Output of a DFT surrogate (not first-principles results):

At the ML-r2SCAN+D3 level, amorphous Ga0.25Ge0.18Se0.57 (remark: a learned potential made the glass) shows a per-atom formation energy of -0.42 eV/atom. At the ML-r²SCAN level, amorphous SiO2/HfO2 with an oxide layer of 75% In and 25% Tc (remark: a learned potential made the glass; this method failed a lab check; the HfO2 is largely crystalline) shows a Vth change of -0.157 V. According to ML-r2SCAN+rVV10, FrYMgSe3 (Cmcm) has an estimated band-gap energy of 2.86 eV. At the ML-r²SCAN level, In3AgS4 (I422, tetragonal) shows a compression modulus of 55 GPa. According to ML-HSE, the point defect F_O in V3BiSr2O11 (P-1, triclinic) (remark: further charges may be stable) has an ε(1+/0) − E_v of 2.60 eV. According to ML-r2SCAN+rVV10 with HSE06 band edges, the point defect Br_Te in Rb2Te3 (Pnma, orthorhombic) (in the growth that favours it most) (remark: further charges may be stable) has a defect formation energy E^f for a mid-gap Fermi level of 0.79 eV. At the ML-r²SCAN level, GaZn23Ni34KGe5 (Cmmm, orthorhombic) shows a modulus of rigidity (G) of 52 GPa. According to ML-DD-RSH-CAM, F on Se's site in CuHgSeBr (Pmma) (remark: further charges may be stable) has an ε(1+/0) − E_v of 0.98 eV.